Machine-learning estimates, not calculations

Within ML-estimated r2SCAN+rVV10, Mo₂GaC(0001)/tantalum disilicide (0001) is found to have an ideal work of separation (W_sep) of 5.2 J/m².
Within ML-estimated r2SCAN+rVV10, Pm-3m LiTl(110) on R-3c TeO3(01-12) (remark: this method failed a lab check: work of separation) is found to have an ideal work of separation (W_sep) of 3.64 J/m².
platinum(111)/osmium(10-11) was studied in ML-estimated r2SCAN+rVV10, where its ideal work of separation (W_sep) equals 5.56 J/m².
lanthanum antimonide (100)/CZTS(100) was studied in ML-estimated r2SCAN+rVV10 (remark: this method failed a lab check: work of separation), where its ideal work of separation (W_sep) equals 1.03 J/m².
Ti₄O₅(101)/ruthenium dioxide (110) was studied in ML-estimated r2SCAN+rVV10, where its ideal work of separation (W_sep) equals 5.01 J/m².
Within ML-estimated r2SCAN+rVV10, Fm-3m Th(100) on C2/m AlNbO4(001) (remark: this method failed a lab check: work of separation) is found to have an ideal work of separation (W_sep) of 1.28 J/m².
I4/mcm V5Si3(100) on I4/mmm Mn2Au(001) was studied in ML-estimated r2SCAN+rVV10, where its ideal work of separation (W_sep) equals 4.28 J/m².
Within ML-estimated r2SCAN+rVV10, molybdenum disilicide (110)/molybdenum diphosphide (111) is found to have an ideal work of separation (W_sep) of 2.93 J/m².